Approximate values from a learned model for materials that may not exist.

ML-r²SCAN+rVV10 with HSE06 band edges run on InBAs₂ (100) [P4̄m2] [zincblende (110)] with a cubic Cu (100) overlayer (remark: this method failed a lab check) finished: electron injection barrier = 0.57 eV
ML-r²SCAN run on IrMo on amorphous Al2O3 with 4.5 O/nm² between them (remark: a learned potential made the glass; this method failed a lab check) finished: effective work function = 5.08 eV